Calculated results with some random noise added

Compound, Space group, Case, Theory, Remark, Result
4H-SiC, P63mc, nearest-neighbour configuration of one O atom in an interstitial position and an extra O atom between lattice sites, approximate HSE06, -, ε(0/-2) referenced to the valence band edge 2.32 eV
rhombohedral YOF, -, In(i) in the +1 charge state, approximate r2SCAN, -, migration barrier (within the (0 0 1) plane) 1.22 eV
cuprite Cu2O, -, substitutional N on the O site with a single Cl atom replacing O as its nearest neighbour, approximate HSE06, Cl_O–N_O(-1) has rearranged away from the named sites; Cl_O–N_O can rearrange into a lower defect, "complex binding energy, Cl_O(0) + N_O(-1) → Cl_O–N_O(-1) 0.81 eV"
Al2O3, C2/m, "Sn_int with charge 0, θ-phase", approximate r2SCAN, -, diffusion barrier (along [0 1 0]) 0.87 eV